At the ML-r2SCAN+rVV10 level, amorphous Sr–N–O–H (53 at.% Sr, 30 at.% N, 5 at.% O and 12 at.% H, mass density 2.135 g cm⁻³) (remark: a learned potential made the glass) shows a formation energy of -1.00 eV/atom.